Output of a DFT surrogate for materials that may not exist (not first-principles results)

ML-r²SCAN+rVV10 run on interface between K(110) and YAlO₃(001) (remark: this method failed a lab check) finished: work of separation W_sep = 0.56 J/m^2
ML-r²SCAN+rVV10 run on interface between Bi(0001) and N-ended Ti₃AlN(111) (remark: this method failed a lab check) finished: work of separation W_sep = 0.93 J/m^2
ML-r²SCAN+rVV10 run on interface between Fe(110) and S-ended Ti₂SC(0001) (remark: this method failed a lab check) finished: work of separation W_sep = 2.89 J/m^2
ML-r²SCAN+rVV10 run on interface between Au(111) and Ta-ended Ta₂AlC(0001) (remark: this method failed a lab check) finished: work of separation W_sep = 4.26 J/m^2
ML-r²SCAN+rVV10 run on interface between Sr(111) and Mg-ended KMgF₃(001) (remark: this method failed a lab check) finished: work of separation W_sep = 0.50 J/m^2
ML-r²SCAN+rVV10 run on Pd(001) on CoSi(110) (FeSi structure) (remark: this method failed a lab check) finished: work of separation W_sep = 3.97 J/m^2
ML-r²SCAN+rVV10 run on Ce(111) on W2B(101) (CuAl2 structure) (remark: this method failed a lab check) finished: work of separation W_sep = 3.97 J/m^2
ML-r²SCAN+rVV10 run on interface between Cr(110) and VB(101) (remark: this method failed a lab check) finished: work of separation W_sep = 4.51 J/m^2
ML-r²SCAN+rVV10 run on interface between Ir(001) and IrSi(011) (remark: this method failed a lab check) finished: work of separation W_sep = 4.52 J/m^2
ML-r²SCAN+rVV10 run on interface between Re(0001) and rutile-structured SiO₂(110) (remark: this method failed a lab check) finished: work of separation W_sep = 1.27 J/m^2
ML-r²SCAN+rVV10 run on interface between Ag(001) and YB₆(111) (remark: this method failed a lab check) finished: work of separation W_sep = 1.45 J/m^2
ML-r²SCAN+rVV10 run on interface between Pd(111) and V-ended VB₂(0001) (remark: this method failed a lab check) finished: work of separation W_sep = 5.44 J/m^2
ML-r²SCAN+rVV10 run on interface between Ti(0001) and Bi₂O₃(010) (remark: this method failed a lab check) finished: work of separation W_sep = 4.34 J/m^2
ML-r²SCAN+rVV10 run on interface between Cu(111) and Pd-ended PdCoO₂(0001) (remark: this method failed a lab check) finished: work of separation W_sep = 4.15 J/m^2
ML-r²SCAN+rVV10 run on Al(111) on Si2N2O(110) (sinoite structure) (remark: this method failed a lab check) finished: work of separation W_sep = 1.65 J/m^2
ML-r²SCAN+rVV10 run on Tl(0001) on IrSi(011) (MnP structure) (remark: this method failed a lab check) finished: work of separation W_sep = 1.54 J/m^2
ML-r²SCAN+rVV10 run on interface between In(101) and LiYF₄(112) (remark: this method failed a lab check) finished: work of separation W_sep = 0.28 J/m^2
ML-r²SCAN+rVV10 run on Ti(0001) on MoC(10−11) (tungsten carbide structure) (remark: this method failed a lab check) finished: work of separation W_sep = 4.92 J/m^2
ML-r²SCAN+rVV10 run on Pt(111) on YF3(001) (β-YF3 structure) (remark: this method failed a lab check) finished: work of separation W_sep = 0.66 J/m^2
ML-r²SCAN+rVV10 run on interface between TiAl(101) and Sc₂Si₂O₇(111) (remark: this method failed a lab check) finished: work of separation W_sep = 1.42 J/m^2
ML-r²SCAN+rVV10 run on interface between Zn(0001) and GaPO₄(011̄2) (remark: this method failed a lab check) finished: work of separation W_sep = 0.47 J/m^2
ML-r²SCAN+rVV10 run on interface between Hf(0001) and CaWO₄(001) (remark: this method failed a lab check) finished: work of separation W_sep = 2.30 J/m^2
ML-r²SCAN+rVV10 run on interface between Cd(0001) and ZnGa₂O₄(001) (remark: this method failed a lab check) finished: work of separation W_sep = 0.76 J/m^2
ML-r²SCAN+rVV10 run on interface between CoAl(110) and KCl(001) (remark: this method failed a lab check) finished: work of separation W_sep = 0.30 J/m^2